Estimates, from a fitted model

ML-estimated static dielectric constant:
Fe2SiO1.2S2.8, 9.5
Sr3BSb3, 15.4
GeTiO₄, 33.3
nickel tungsten sulfide NiWS₄, 14.5
molybdenum tin oxide Mo₃SnO₈, 18.1
CaBAsO₅, 9.5
Sr₂Ir₂Se₃O₂, 17.1
Ba₂O(SeO₄), 11.8
Cs2Cr2O7, 6.5
calcium europium tantalum oxide Ca₃EuTa₃O₁₂, 27.3
magnesium copper oxide MgCuO₂, 12.2
Dy6Mo2O13, 17.2
NaSmMoWO8, 11.8
Tl₃PS₃, 24.2
Co2F8Zn, 6.6
calcium titanium cadmium oxide Ca₂Ti₂CdO₇, 105
Rb₄CuGe₃F₁₈, 5.1
Ca₄B₃FeO₁₀, 11.1
strontium zirconium oxide Sr₂Zr₇O₁₆, 19.0
cadmium zinc arsenide Cd₀.₉₅Zn₀.₀₅As₂, 17.1
lanthanum dysprosium niobium oxide La₂DyNbO₇ (Fd3̄m), 29.4
Ge2O, 15.8
KZnBO3, 7.1
magnesium hafnium tantalum oxide MgHfTa₂O₈, 22.0